formula  space group  theory  Debye temperature [K]
hexagonal V₄C₂SbS  P6̄m2  ML-r2SCAN  513
Na2PuGaMo3O10  F-43m  ML-r²SCAN+U  491
monoclinic C₁₆H₁₄VNb₂O₄  C2/c  ML-r²SCAN+rVV10  358
tetragonal VRh₂Au  P4/mmm  ML-r2SCAN  375
rhombohedral Si₇Mo₆  R3̄m  ML-r2SCAN  604
orthorhombic HfNi₄P₂  Pmmm  ML-r2SCAN  450
orthorhombic Mg₉Cu₅Te₃Se₂  Immm  ML-r2SCAN  277
monoclinic AuCrTe₄  P2/m  ML-r2SCAN  197
C7H14FAs10O6Ag  P-1  ML-r²SCAN+rVV10  214
rhombohedral GaCrF₆  R3̄  ML-r²SCAN+U  483
monoclinic SrCr(PO₄)₂  C2/m  ML-r²SCAN+U  549
In4SbS3  Cmmm  ML-r2SCAN  245
orthorhombic Pd₅AgZn₆  Cmmm  ML-r2SCAN  313
monoclinic Ba₅Ge₄  C2/m  ML-r2SCAN  185
tetragonal Hf₂CuGa₅  I4/mmm  ML-r2SCAN  341
orthorhombic AcBBrNO₈  P2₁2₁2₁  ML-r2SCAN  283
Y3SiN2  Cmcm  ML-r2SCAN  500
orthorhombic SrYCu₁₀  Pmmm  ML-r2SCAN  311
Mn3(ScO3)2  Pnnm  ML-r²SCAN+U  552
Bi3ScMo2O12  C2/c  ML-r2SCAN  327
monoclinic TaWSb₄  C2/m  ML-r2SCAN  317
rhombohedral Tb₄HfAl₁₅  R3̄m  ML-r2SCAN  440
orthorhombic Sc₈GaSi₃Ge  Cmme  ML-r2SCAN  462
orthorhombic Fr₃PO₄  Immm  ML-r2SCAN  154